# A fitted model's guesses (not simulated directly)

Q: What does ML-DFT-r2SCAN give for orthorhombic NiPdSe (space group Pnma, #62)?
A: The E_f is -0.20 eV atom⁻¹.

Task: estimate the ML-r2SCAN+rVV10 with HSE06 band edges result for F-43m ZnSe(110) on P42/mnm NiF2(100).
Answer: valence band lineup (ZnSe measured from NiF2) 2.77 eV

Task: estimate the ML-r2SCAN with HSE06 band edges result for Fe on Nb's site in GdNbO4 (space group I-4) (remark: further charges may be stable).
Answer: trap level Et − Ev (0/+1) 1.37 eV

Task: estimate the ML-DFT-r2SCAN result for SiO2/HfO2 (amorphous, oxide dipole layer with V/Tl = 75/25) (remark: a learned potential made the glass; this method failed a lab check; the HfO2 is largely crystalline).
Answer: Vth shift -0.515 V

Task: estimate the ML-DFT-r2SCAN result for amorphous 50In2O3·38.7WO3·11.3Ta2O5 (remark: a learned potential made the glass).
Answer: εs 16.2

Task: estimate the ML-DFT-r2SCAN result for monoclinic Ca2Rh2Zn (space group C2/c, #15).
Answer: E_f -0.48 eV atom⁻¹

Task: estimate the ML-DFT-r2SCAN result for orthorhombic Ca6MgZn5 (space group Cmmm, #65).
Answer: shear modulus 22.1 GPa

Q: What does ML-rev-vdW-DF2 give for orthorhombic distrontium titanate (space group Pbam, #55)?
A: The predicted band gap is 2.60 eV.

Q: What does ML-r2SCAN with HSE06 band edges give for an interstitial hydrogen atom in hexagonal copper(I) aluminate (space group P63/mmc, #194) (remark: further charges may be stable)?
A: The acceptor ionization energy (-1/0) is 2.51 eV.

Q: What does ML-r2SCAN+D3 give for amorphous Si17Sb33S50 (remark: a learned potential made the glass)?
A: The predicted band gap (tail states excluded) is 1.74 eV.

Task: estimate the ML-r2SCAN+rVV10 result for a dilute Ti solute in monoclinic elemental bismuth (space group C2/m, #12).
Answer: solution energy relative to the elemental solute 0.83 eV

Task: estimate the ML-r2SCAN+rVV10 with HSE06 band edges result for an Au(001)/MgSiN2(100) stack.
Answer: n-type barrier height 3.67 eV

Q: What does ML-r2SCAN+U and HSE06 give for rhombohedral Fe2MgO6Pd (space group R3, #146)?
A: The total (electronic + ionic) dielectric constant is 16.0.

Q: What does ML-DFT-r2SCAN give for monoclinic BeNO4PTh (space group P21/c, #14)?
A: The isotopically pure average lattice thermal conductivity at 300 K (r2SCAN, BTE) is 4.4 W/(m·K).

Q: What does ML-DFT-r2SCAN give for orthorhombic CoNdSb3 (space group Pmmn, #59) (remark: 4f levels left out)?
A: The predicted band gap is 0.00 eV.

Task: estimate the ML-DFT-HSE06 result for monoclinic AlBiSr2Te5 (space group P21/m, #11).
Answer: predicted band gap 1.72 eV

Q: What does ML-DFT-r2SCAN give for cubic P3Sc4 (space group I-43d, #220)?
A: The E_f is -1.45 eV atom⁻¹.

Task: estimate the ML-DFT-r2SCAN result for Ag2PdIrCl8 (space group P-1).
Answer: E_f -0.67 eV atom⁻¹

Task: estimate the ML-DFT-r2SCAN result for NaZn2ReO6 (space group P21/c).
Answer: me* 1.72 mₑ

Q: What does ML-BEEF-vdW, on RPBE's structures give for the (100) surface of YbBi2S4 (space group Pnma)?
A: The adsorption energy ΔE_H calculated with the BEEF-vdW functional is 0.07 eV.

Task: estimate the ML-DFT-r2SCAN result for orthorhombic CaPb4SeU4 (space group Pmmn, #59).
Answer: shear modulus 29.2 GPa

Task: estimate the ML-r2SCAN+rVV10 result for Fm-3m Pd(100) on Fd-3m PrMg2(110) (remark: this method failed a lab check).
Answer: work of separation 4.05 J m-2

Task: estimate the ML-r2SCAN+rVV10 result for Li2Ca3Mg2Al2N6 (space group P21/c).
Answer: predicted band gap 3.17 eV

Q: What does ML-DFT-r2SCAN give for a neutral tin vacancy defect in hexagonal FeSnZn (space group P63mc, #186) (under tin-rich conditions)?
A: The formation enthalpy is 1.24 eV.

Task: estimate the ML-r2SCAN with HSE06 band edges result for antisite sulfur on the antimony sublattice in triclinic Au6S9Sb4 (space group P1, #1) (remark: further charges may be stable).
Answer: acceptor ionization energy (-1/0) 0.57 eV

Task: estimate the ML-r2SCAN+rVV10 result for orthorhombic Cr2GeS6Zr (space group Fdd2, #43).
Answer: shear modulus 37.5 GPa

Q: What does ML-DFT-r2SCAN give for CsSi3BP4 (space group Pbcm)?
A: The total (electronic + ionic) dielectric constant is 8.4.

Task: estimate the ML-r2SCAN+rVV10 result for rhombohedral Br6GeNa2Pb (space group R3, #146).
Answer: me* 0.96 mₑ

Task: estimate the ML-r2SCAN+rVV10 result for monoclinic PTe3Y3 (space group P21/m, #11).
Answer: bulk modulus 45.9 GPa

Q: What does ML-r2SCAN+rVV10 give for a TiTe2 contact to α-In2Se3 monolayer (tetrahedral In down)?
A: The unrelaxed W_sep is 0.24 J m-2.

Task: estimate the ML-DFT-r2SCAN result for monoclinic Ca2Li4MgN6Sn2 (space group C2/m, #12).
Answer: optical dielectric constant 5.47

Q: What does ML-DFT-HSE06 give for monoclinic CaFe12N8O8Sr (space group Pc, #7)?
A: The predicted band gap is 2.53 eV.